Estimated by a model fitted to DFT

| Compound | Method | Remark | Work of separation W_sep [J/m2] |
|---|---|---|---|
| Au(001) on top of Si2N2O(010) | surrogate r²SCAN+rVV10 | this method failed its lab check | 1.34 |
| Sr(111) on top of N-terminated ε-TaN-type TaN(11−21) | surrogate r²SCAN+rVV10 | this method has passed no lab check, and failed one on pairs that react | 2.33 |
| rock-salt InTe(111) deposited on fluorite-type NiSi2(110) | surrogate r²SCAN+rVV10 | - | 1.19 |
| cubic Ge(110) deposited on sulvanite-type Cu3TaTe4(100) | surrogate r²SCAN+rVV10 | - | 0.73 |